Wherever a method is named below, the value is a machine-learned estimate of what it would give, not a calculation or measurement. Some random noise has been added.

Method: ML-predicted HSE; property: pairing energy (neutral pair from neutral constituents, energy released on pairing); structure: an indium substitutional next to interstitial manganese in Si; value: 1.20 eV.
For the Ca-Ca pair (Ca(Ge)–Ca(Ge)) in germanium, ML-predicted HSE gives the E_bind (energy released on pairing) for neutral pair from neutral constituents as 2.09 eV.
If ML-predicted HSE is used for a substitutional B impurity at the Zn site next to a substitutional Ni impurity at the Zn site in ZnTe (F-43m), the resulting pairing energy (neutral pair from neutral constituents, > 0 is attractive) is about 0.8 eV.
Entry for Ag (001) in contact with BeAl2O4 (100) across an interface containing S at 10.4 atoms per nm² (remark: not checked against measurements): ML-predicted r²SCAN work of separation (relaxed, with the impurity staying on whichever surface gives the lower energy) = about 0.40 J m-2.
For the Nb interstitial added to a vacancy with two Si on neighbouring lattice sites in Ge, ML-predicted HSE gives the interstitial detachment energy (cost of moving the added interstitial far from the cluster, all species neutral) as 3.9 eV.
The ML-predicted HSE prediction for the pairing energy (neutral defects, > 0 is attractive) of the complex formed by F at an interstitial site and a vanadium-on-Ge substitution in zinc blende SiGe (an ordered alloy) is 1.85 eV.
